Formula; Functional; Remark; Formation energy per atom [eV atom⁻¹]
amorphous Si59Y23La18 oxynitride with 21% N; ML-DFT-r2SCAN; a learned potential made the glass; -2.86
amorphous Si13S4Te48Se35; ML-r²SCAN+D3; a learned potential made the glass; -0.08
melt-quenched amorphous Ge5Se54Si41; ML-r²SCAN+D3; a learned potential made the glass; -0.28
melt-quenched amorphous Al0.41Si0.37Sc0.14Ti0.08O1.725; ML-DFT-r2SCAN; a learned potential made the glass; -3.12
melt-quenched amorphous Ga11Ge18Te71; ML-r²SCAN+D3; a learned potential made the glass; -0.03
amorphous As87Al13 oxide; ML-DFT-r2SCAN; a learned potential made the glass; -1.97
melt-quenched amorphous Al0.5Si0.43Y0.07O1.715; ML-DFT-r2SCAN; a learned potential made the glass; -3.07
melt-quenched amorphous Ge17Sb3Te80; ML-r²SCAN+D3; a learned potential made the glass; 0.08
amorphous Y47Si46La7 oxynitride with 6% N; ML-DFT-r2SCAN; a learned potential made the glass; -3.30
melt-quenched amorphous As26Ga8Se66; ML-r²SCAN+D3; a learned potential made the glass; -0.11
amorphous Sb14Ge9Te66S11; ML-r²SCAN+D3; a learned potential made the glass; 0.01
amorphous 81.1SiO2–8.3Ta2O5–7.8TiO2–2.8Y2O3 (mol%); ML-DFT-r2SCAN; a learned potential made the glass; -2.98
melt-quenched amorphous Ge14Sb16Si14Te56; ML-r²SCAN+D3; a learned potential made the glass; 0.04
melt-quenched amorphous Si0.55Ti0.45OxNy (N/(N+O) = 0.18); ML-DFT-r2SCAN; a learned potential made the glass; -2.56
amorphous Mg50As38La12 oxide; ML-DFT-r2SCAN; a learned potential made the glass; -2.67
melt-quenched amorphous Ge17Si34Te49; ML-r²SCAN+D3; a learned potential made the glass; 0.06